| crystal | method | remark | interface separation energy [J/m^2] |
|---|---|---|---|
| R-3m Sb(0001) on P-4m2 InGaSb2(100) [zincblende (110)] | ML-r2SCAN+rVV10 | this method failed a lab check | 0.35 |
| MnSe(100) covered by TaN(11-20) (P-6m2) | ML-r2SCAN+rVV10 | this method failed a lab check | 2.27 |
| YGa2(11-20) covered by Nb2Se(100) | ML-r2SCAN+rVV10 | this method failed a lab check | 1.86 |
| TlBiS2(0001) covered by BaMg2Sb2(0001) | ML-r2SCAN+rVV10 | this method failed a lab check | 0.46 |